tetragonal B1 Ca1 N3 Sr2 (space group P4/mmm); ML-DFT (r2SCAN); r2SCAN electronic dielectric constant: 4.94
tetragonal Ag1 In2 Na1 O4 (space group P4/nbm); ML-r2SCAN+rVV10; estimated energy band gap: 0.70 eV